amorphous SiO2/HfO2 with an oxide layer of 50% U and 50% In by ML-r²SCAN (remark: a learned potential made the glass; this method failed a lab check; the HfO2 is largely crystalline) -> threshold shift -0.130 V
non-crystalline Ca$_{79}$Mg$_9$Ti$_{12}$ by ML-r²SCAN (remark: a learned potential made the glass; the modulus is about 15% above a fully relaxed glass's) -> Young's modulus 18.8 GPa
Nb$_3$Au$_2$–GaN(0001) interface by ML-r²SCAN with HSE06 band edges (remark: this method failed a lab check) -> electron barrier 0.62 eV
orthorhombic intermetallic CaNi$_6$In$_6$ (Immm) by ML-r²SCAN -> estimated band gap 0.00 eV
orthorhombic silver cesium telluride Ag$_3$CsTe$_4$ (Imm2) by ML-HSE -> estimated band gap 0.00 eV
P$\bar{4}$m2 AlGaAs$_2$(100) [zincblende (110)]/I4/m Ga$_2$Te$_5$(121) by ML-r²SCAN+rVV10 with HSE06 band edges -> valence offset (film less substrate) 0.15 eV
fcc Ti, carbon dissolved at low concentration by ML-r²SCAN -> heat of solution from its element -0.36 eV
monolayer GeS on CoSi2(111) by ML-r²SCAN+rVV10 with HSE06 band edges (remark: this method failed a lab check) -> electron barrier 1.29 eV
Sr3Ni2Zn (Pnma), neutral Ni vacancy, Ni-rich by ML-r²SCAN -> formation energy 0.21 eV
monoclinic Ge$_2$S$_5$Tl$_2$ (010) surface (C2/c) by ML-r²SCAN+rVV10 -> surface energy 0.24 J/m2
amorphous Hf67P33 oxynitride with 26% N by ML-r²SCAN+rVV10 (remark: a learned potential made the glass) -> formation energy -2.80 eV/atom
triclinic Cr$_4$KO$_{16}$RbScTl (P$\bar{1}$), temp. 300 K by ML-r²SCAN -> isotopically pure lattice thermal conductivity 0.77 W/(m K)
triclinic B$_2$BeO$_4$ (P1), point defect $\mathrm{Si_{B}}$ by ML-DD-RSH-CAM (remark: further charges may be stable) -> transition level above valence band (+1/0) 8.36 eV
interface of Ga$_{0.0625}$In$_{0.9375}$As with Ga$_{0.375}$In$_{0.625}$As, coherently strained to (001)-oriented GaSb by ML-HSE06 + spin-orbit coupling (remark: this method failed a lab check) -> hole barrier from the first layer into the second -0.11 eV
orthorhombic Ca$_5$Pb$_3$Po$_6$ (101) surface (Fmm2) by ML-RPBE -> adsorption energy of O by RPBE 0.29 eV
amorphous Zn37Ge33Zr22Ga8 oxide by ML-r²SCAN (remark: a learned potential made the glass) -> static dielectric constant 13.3
interface of In$_{0.4375}$Ga$_{0.5625}$As$_{0.625}$P$_{0.375}$ with GaSb$_{0.3125}$P$_{0.6875}$, coherently strained to (001)-oriented Si$_{0.375}$Ge$_{0.625}$ by ML-HSE06 + spin-orbit coupling (remark: this method failed a lab check) -> hole barrier from the first layer into the second -0.21 eV
Th3CuAl3Si2 (P-62m), (10-10) surface by ML-RPBE -> adsorption energy of N by RPBE -1.82 eV
KLi5Fe4C2O14 (C2/c) by ML-r²SCAN+U -> estimated band gap 0.88 eV
non-crystalline B$_{14}$Mn$_{68}$Nb$_{18}$ by ML-r²SCAN (remark: a learned potential made the glass) -> density 6.67 g/cm³
tetragonal intermetallic La$_2$Rh$_3$ZnSn$_4$ (P$\bar{4}$m2) by ML-r²SCAN -> estimated band gap 0.00 eV
orthorhombic BCa$_2$Nb$_3$Rh$_8$ (Fmmm) by ML-GGA-PBEsol -> resistivity at 300 K 35.9 μΩ cm
hexagonal Ge$_3$NiZr$_5$ (P6$_3$/mcm) by ML-r²SCAN -> plasma frequency 2.89 eV
a-SiO$_2$/a-HfO$_2$ (oxide layer: 50% Ce + 50% Pr) by ML-r²SCAN (remark: a learned potential made the glass; this method failed a lab check; the HfO2 is largely crystalline) -> threshold shift -0.527 V
Mg4ZnGa3 (P4/mmm) by ML-r²SCAN -> bulk modulus 55 GPa
monoclinic rhodium phosphide RhP$_2$ (P2$_1$/c), point defect $\mathrm{S_{P}}$ by ML-DD-RSH-CAM (remark: further charges may be stable) -> transition level above valence band (+1/0) 0.69 eV
interface of AlP$_{0.6875}$As$_{0.3125}$ with Ga$_{0.8125}$In$_{0.1875}$P, coherently strained to (001)-oriented Al$_{0.375}$Ga$_{0.625}$P by ML-HSE06 + spin-orbit coupling (remark: this method failed a lab check) -> hole barrier from the first layer into the second -0.40 eV
trigonal barium lanthanum holmium telluride Ba$_3$La$_2$Ho$_4$Te$_{12}$ (P$\bar{3}$m1) by ML-r²SCAN+rVV10 -> formation energy -1.82 eV/atom
Hf2Fe2Al (Cmmm), (131) surface by an ML model of the study of adsorption in HSE06 (starting from r²SCAN+rVV10's structures) -> adsorption energy of CO by HSE06 -2.46 eV
orthorhombic yttrium neptunium telluride Y$_2$NpTe$_2$ (010) surface (Ibam) by ML-r²SCAN -> work function 3.09 eV
monoclinic titanium gallium telluride Ti$_3$Ga$_8$Te$_{17}$ (C2) by ML-r²SCAN+rVV10 -> shear modulus 17.2 GPa
P63/mmc Ho(0001) on P-43m Cu3NbSe4(110) by ML-r²SCAN+rVV10 with HSE06 band edges (remark: this method failed a lab check; 4f levels left out) -> electron barrier 0.59 eV